According to ML-r²SCAN, monoclinic FeIrPd$_6$ in C2/m, monoclinic has a square root of the mean-square Fermi velocity of 3.12 ×10⁵ m/s.
According to ML-r²SCAN, monoclinic Fe$_3$NbP$_8$ in P2/m, monoclinic has a square root of the mean-square Fermi velocity of 3.08 ×10⁵ m/s.
At the ML-r²SCAN level, orthorhombic CoCrMn in Fddd, orthorhombic shows a square root of the mean-square Fermi velocity of 2.06 ×10⁵ m/s.
According to ML-r²SCAN, rhombohedral Ba$_4$BeIr$_3$O$_{12}$ in R$\bar{3}$m, rhombohedral has a square root of the mean-square Fermi velocity of 0.99 ×10⁵ m/s.
According to ML-r²SCAN, trigonal Al$_2$C$_3$Hf$_8$N$_3$ in P$\bar{3}$m1, trigonal has a square root of the mean-square Fermi velocity of 4.20 ×10⁵ m/s.
At the ML-r²SCAN level, monoclinic BiPdY$_4$ in P2$_1$/m, monoclinic shows a square root of the mean-square Fermi velocity of 2.24 ×10⁵ m/s.
At the ML-r²SCAN level, In2Cd2Cl in P63/mmc shows a square root of the mean-square Fermi velocity of 9.0 ×10⁵ m/s.
According to ML-r²SCAN, tetragonal N$_7$S$_4$Sc$_8$TiY$_4$ in P4/mmm, tetragonal has a square root of the mean-square Fermi velocity of 3.97 ×10⁵ m/s.
According to ML-r²SCAN, TmPtCr in Pnma has a square root of the mean-square Fermi velocity of 2.93 ×10⁵ m/s.
At the ML-r²SCAN level, Sc7Nb2Al7Ni21 in Pmmn shows a square root of the mean-square Fermi velocity of 2.23 ×10⁵ m/s.
According to ML-r²SCAN, tetragonal Ag$_5$Ba$_6$Bi$_3$Cu$_{10}$Sc$_{12}$ in P4/m, tetragonal has a square root of the mean-square Fermi velocity of 2.30 ×10⁵ m/s.
According to ML-r²SCAN, Ca2Pd3AgAl4 in P-4m2 has a square root of the mean-square Fermi velocity of 6.40 ×10⁵ m/s.
According to ML-r²SCAN, tetragonal Al$_8$FeZr$_2$ in P4/mmm, tetragonal has a square root of the mean-square Fermi velocity of 5.00 ×10⁵ m/s.
According to ML-r²SCAN, FeCo4Al3 in P4/mmm has a square root of the mean-square Fermi velocity of 5.47 ×10⁵ m/s.
At the ML-r²SCAN level, Mg4In7Bi in C2/m shows a square root of the mean-square Fermi velocity of 9.5 ×10⁵ m/s.
At the ML-r²SCAN level, orthorhombic AuGe$_3$Mg$_4$ in Pmm2, orthorhombic shows a square root of the mean-square Fermi velocity of 7.9 ×10⁵ m/s.